ML-r²SCAN+rVV10 gives amorphous As50Sn41Nb9 oxide (remark: a learned potential made the glass) a formation energy of -1.75 eV/atom.
ML-r²SCAN+rVV10 gives Mo-terminated Mo2B(001) covered by Nb(110) (remark: this method failed a lab check) a work of separation of 5.06 J/m².
ML-r²SCAN gives Pt7Sb [Fm-3m] a bulk modulus of 237 GPa.
ML-r²SCAN+rVV10 gives the MoSi2(110)–monolayer antimonene interface a unrelaxed work of separation of 1.38 J/m².
ML-r²SCAN predicts that Cs2Se2O7 [No. 15] has a hole mass of 29.5 m_e.
ML-r²SCAN with HSE06 band edges gives the Cr/ZnO(0001) interface (remark: this method failed a lab check) an electron barrier of -0.36 eV.
ML-r²SCAN+rVV10 with HSE06 band edges gives P(010) deposited on CuGaS2(110) a valence offset (film less substrate) of 1.06 eV.
ML-r²SCAN with HSE06 band edges gives interstitial H in PdGeF6 [P-31c] (in the growth that favours it most) (remark: further charges may be stable) a formation energy with Fermi level in mid gap of 0.91 eV.
ML-r²SCAN+rVV10 with HSE06 band edges predicts that Ti-terminated CaTiO3(010) covered by Ag(111) has an electron barrier of 0.41 eV.
ML-r²SCAN predicts that Ga25O38 [No. 1] has a mean electron effective mass of 4.1 m_e.
ML-r²SCAN with HSE06 band edges gives the BeCu/AlN(0001) interface (remark: this method failed a lab check) an electron barrier of 2.81 eV.
ML-HSE predicts that Ba-site Hf in barium yttrium oxide (BaY2O4) [No. 88] (remark: further charges may be stable) has a transition level above valence band (+1/0) of 4.67 eV.
ML-r²SCAN+rVV10 gives monolayer MoTe2 on VSe2 a unrelaxed work of separation of 0.34 J/m².
ML-r²SCAN with HSE06 band edges predicts that Zr-site Er in SrZr4(PO4)6 [No. 148] (in the growth limit that most favours this defect) (remark: further charges may be stable) has a formation energy with Fermi level in mid gap of -0.02 eV.
ML-HSE predicts that a-Ge0.33Se0.56S0.11 (remark: a learned potential made the glass) has a predicted gap without tail states of 2.29 eV.
ML-RPBE predicts that the (131) SmCuGa2 surface [No. 65] has an adsorption energy of N by RPBE of -0.42 eV.
ML-r²SCAN with HSE06 band edges gives N-site C in Mg3AlN3 [No. 14] (remark: further charges may be stable) a transition level above valence band (+1/0) of 0.84 eV.
ML-r²SCAN gives YbPdH3 [Pm-3m] a phonon-limited resistivity at 300 K of 7.3 μΩ cm.
ML-r²SCAN predicts that scandium oxyfluoride (ScOF) [No. 124] (for T = 300 K) has an isotopically pure lattice thermal conductivity of 7.7 W/(m K).
ML-r²SCAN predicts that the (110) HfCr2Zn4 surface [No. 139] has a surface energy of 1.67 J/m2.
ML-r²SCAN gives the (301) NaCdBSe3 surface [No. 2] an ionization energy of 5.46 eV.
ML-r²SCAN+rVV10 with HSE06 band edges gives Y2O3(110) deposited on CuInS2(101), coincidence cell 2 a valence offset (film less substrate) of -2.04 eV.
ML-HSE gives Ag on Se's site in Ag2HfSe3 [P21/m] (remark: further charges may be stable) a transition level above valence band (+1/0) of 0.94 eV.
ML-r²SCAN+rVV10 with HSE06 band edges gives monolayer MoTe2 on Sb(0001) (remark: this method failed a lab check) an electron barrier of 0.35 eV.